{"compound": "CaBrCl", "space_group": "R3m", "method": "ML-DFT-r2SCAN", "electronic permittivity": 2.87}